ML-r²SCAN gives monoclinic Zn₂Sb₃(BF₄)₄F₉ [C2/m, #12] an electronic permittivity by r2SCAN of 2.31. ML-HSE06 gives orthorhombic ZrAgSbSe₄ [Fdd2, #43] an electronic permittivity of 12.2. ML-HSE06 gives rhombohedral Li₁₂Y₉Pu₂NpTe₂₄ [R-3m, #166] an electronic permittivity of 7.06. ML-HSE06 predicts that monoclinic BaSr₂CaTe₄ [P2/m, #10] has an electronic permittivity of 5.43. ML-r²SCAN and r²SCAN+rVV10 predicts that tetragonal MgHgTe₂ [P-4m2, #115] has an electronic permittivity of 7.83. ML-r²SCAN and HSE06 gives triclinic Cs₂KBa₂W₂O₈(AsO₄) [P-1, #2] an electronic permittivity of 2.67. ML-HSE06 gives orthorhombic Sr₂La₂GeO₁₂ [Pbcn, #60] an electronic permittivity of 3.13. ML-HSE06 gives monoclinic In₃Ir₅S₁₂ [Cc, #9] an electronic permittivity of 10.4. ML-HSE06, on the structure from r²SCAN+U predicts that triclinic GaHfO₃ [P-1, #2] has an electronic permittivity in HSE06 of 4.27. ML-r²SCAN predicts that HgCd3Te4 [C2/m] has an electronic permittivity by r2SCAN of 8.7. ML-r²SCAN predicts that monoclinic Ba₆Ga₁₀Ge₂Se₂₃ [C2/m, #12] has an electronic permittivity by r2SCAN of 6.24. ML-r²SCAN gives monoclinic Ca₄AuSb₃ [C2/m, #12] an electronic permittivity of 12.8. ML-r²SCAN gives Al3Ga2As3P2 [R3] an electronic permittivity by r2SCAN of 8.8. ML-HSE06 gives Ba2CoSeO6 [R3] an electronic permittivity of 3.97. ML-r²SCAN and r²SCAN+rVV10 gives monoclinic InSbS₃ [P2₁/m, #11] an electronic permittivity of 9.1. ML-r²SCAN and r²SCAN+rVV10 gives monoclinic GeAsO₃F [P2₁/c, #14] an electronic permittivity of 3.12. ML-r²SCAN predicts that triclinic K₃Na₃N₂O₈ [P-1, #2] has an electronic permittivity by r2SCAN of 2.31. ML-r²SCAN gives Ga7SbSi8O28 [P1] an electronic permittivity by r2SCAN of 3.15. ML-PBEsol+U predicts that rhombohedral Li₈WO₆ [R-3, #148] has an electronic permittivity of 3.76. ML-HSE06 gives Na2Tm2B2TeO10 [P21/c] an electronic permittivity of 3.04. ML-r²SCAN+U and HSE06 predicts that PdV4O9 [P4/n] has an electronic permittivity of 5.49. ML-HSE06 gives tetragonal Sr₄MnIn₂FeGe₂O₁₄ [P4/m, #83] an electronic permittivity of 4.14. ML-HSE06 gives tetragonal ScLa₂O₄Br [P4/mmm, #123] an electronic permittivity of 4.06. ML-PBEsol predicts that FrNaMg2Si4O10F2 [P1] has an electronic permittivity of 2.44.